Q: What does ML-r²SCAN give for Sr3MgGa23Ru14Pt3 in Pmm2, #25?
A: The ωp is 2.7 eV.